This document contains no calculations or measurements, only machine-learned estimates of what each named method would give. Some random noise has been added.

ML-estimated r2SCAN work of separation (relaxed separated slabs minus the joined interface, per unit area, with the impurity on its preferred side) for a film of Au(111) on SrO-ended SrTiO₃(001) (cubic perovskite structure) with S at an areal density of 4.4 nm^-2 at the interface (remark: not checked against measurements): about 0.4 J/m^2.
Property: relaxed work of separation (impurity left on the energetically preferred surface); system: the Ni(001)/O-ended PtCoO₂(0001) (delafossite structure) stack with H at a dose of 6.3e14 cm^-2 between the layers (remark: not checked against measurements); ML-estimated r2SCAN value: about 1.90 J/m^2.
The ML-estimated r2SCAN+rVV10 relaxed work of separation (cost per unit area of detaching the film, with the impurity on the more favourable face) for an overlayer of Ag(111) on MgAl₂O₄(001) (spinel structure) with 7.7e14 atoms/cm² of Si at the buried interface (remark: this method failed a lab check: a work of adhesion's change between two substrates) is 0.35 J/m^2.
Within the ML-estimated r2SCAN approximation, the separation energy per unit area (after relaxation, impurity kept on the side that minimizes the energy) for the CuAu(101)/Zr-ended ZrB₂(0001) (aluminium diboride structure) boundary decorated with B at a coverage of 0.58 ML (remark: not checked against measurements) takes the value 3.0 J/m^2.
What does ML-estimated r2SCAN give for the work of adhesion (energy per area to part the interface into relaxed surfaces, leaving the impurity where the energy is lower) of the interface between NiAl(110) and YF₃(010) (β-YF3 structure) containing 3.6e14 C atoms per square centimetre (remark: not checked against measurements)? 0.56 J/m^2.
We consider YTaO₄(010) (M′-fergusonite structure) covered first with 1.9e14 atoms/cm² of F and then with Ta(110) (remark: this method failed a lab check: a work of adhesion's change between two substrates), for which the ML-estimated r2SCAN+rVV10 work of separation (relaxed separated slabs minus the joined interface, per unit area, with the impurity on its preferred side) is 1.63 J/m^2.
Here the relaxed work of adhesion for Nb(110) in contact with YF₃(010) (β-YF3 structure) across an interface containing H at 8.4 atoms per nm² (remark: not checked against measurements) is given by ML-estimated r2SCAN as 0.48 J/m^2.
With exchange and correlation described by ML-estimated r2SCAN+rVV10, the film-substrate work of separation (including relaxation, with the impurity remaining on the surface where it is more stable) for Nb(110) on N-ended Ta₂N(1̄21̄1) (ε-Fe2N structure) with an amount of Ti equivalent to 0.62 ML trapped beneath the film (remark: this method has passed no lab check, and failed one on pairs that react) is about 3.8 J/m^2.
Note on LaOBr(001) (matlockite structure) covered first with 1.0e15 atoms/cm² of Ti and then with W(110) (remark: not checked against measurements): relaxed separation work with ML-estimated r2SCAN is 0.63 J/m^2.
ML-estimated r2SCAN+rVV10 work of separation for the Sb(0001)/TiO₂(110) (rutile structure) junction incorporating Cl at a dose of 7.3e14 cm^-2 (remark: this method failed a lab check: a work of adhesion's change between two substrates): 0.5 J/m^2.
When the Pt(001)/O-ended PdCoO₂(0001) (delafossite structure) junction incorporating B impurities at 7.3e14 cm⁻² (remark: this method has passed no lab check, and failed one on pairs that react) is treated with ML-estimated r2SCAN+rVV10, the separation energy per unit area (after relaxation, impurity kept on the side that minimizes the energy) is 3.03 J/m^2.
For reference, the ML-estimated r2SCAN relaxed adhesion energy (work per area to split the interface, minimized over which surface keeps the impurity) for an interface holding Al at a coverage of 1/2 ML between Ru(0001) and MoO₂(1̄01) (tugarinovite structure) (remark: not checked against measurements) is about 1.63 J/m^2.
Within the ML-estimated r2SCAN approximation, the relaxed separation energy per unit area for the CuPd(110)/GeO₂(110) (rutile structure) stack with F at 0.88 monolayer coverage between the layers (remark: not checked against measurements) takes the value 0.67 J/m^2.
